Estimated by a model fitted to DFT

* HfO2 (Pca21), nearest-neighbor pair of Re in place of one Hf atom and a C_Hf substitution: estimated HSE06 binding energy (positive if they attract) (C_Hf(0) + Re_Hf(+2) → C_Hf–Re_Hf(+2)) 0.99 eV
* diamond cubic Si (Fd-3m), C on Si's site next to interstitial vanadium (V, which isn't a vacancy): surrogate HSE06 hybrid DFT association energy (C(Si)^0 + vanadium(i)^+ → (C(Si)–vanadium(i))^+, isolated defects minus complex) 0.08 eV
* SiC (F-43m), vacancy-mediated titanium diffusion, 3C, on Si's site, paired with a vacancy of Si, charge 0: ML-estimated HSE06 long-range migration barrier 5.21 eV